# Properties predicted by machine learning for real and hypothetical materials

| Crystal | Space group | System | Theory | Remark | Result |
|---|---|---|---|---|---|
| CuFe2F8 | P-1 | - | ML-HSE06 | - | estimated E_gap 4.19 eV |
| (0 0 1) Fr2BiH surface | I4mm, no. 107 | - | ML-r2SCAN | - | IP 2.45 eV |
| Ni3Fe2Gd(PO4)6 | R3, no. 146 | - | ML-r²SCAN+U | - | E_form -2.16 eV/atom |
| VFe | Cmcm | (010) surface | ML-RPBE | - | RPBE-calculated hydrogen adsorption energy ΔE_H* -0.65 eV |
| K2SrBe2F8 | R-3m, no. 166 | - | ML-r2SCAN | - | mh 11.9 m0 |
| Br2CrO4 | Pnma, no. 62 | - | ML-r2SCAN | - | high-frequency dielectric constant ε∞ (r2SCAN) 5.86 |
| interface of CaHfO3 with CaSnO3 (substrate: SrTiO3(001)) | - | - | an ML model of a dielectric-dependent hybrid with spin–orbit coupling | this method failed a lab check | valence-band edge of CaHfO3 above that of CaSnO3 0.45 eV |
| zinc phosphorus trisulfide | R-3, no. 148 | - | ML-r2SCAN | - | estimated E_gap 2.61 eV |
| LiMnGe | P63/mmc | - | ML-r²SCAN, quasi-harmonic to first order | - | mean linear thermal expansion coefficient at 300 K from r2SCAN 22.6 10⁻⁶/K |
| Ag6SiF12 | R-3, no. 148 | - | ML-r2SCAN | - | E_form -1.82 eV/atom |
| Tl3SbS3 | R3m, no. 160 | fluorine substitutional on sulfur | ML-r²SCAN+rVV10 with HSE06 band edges | further charges may be stable | (+/0) CTL above the VBM 1.58 eV |
| bilayer MnF2 | - | - | ML-r²SCAN+rVV10 | this method failed a lab check | W_sep 0.335 J m⁻² |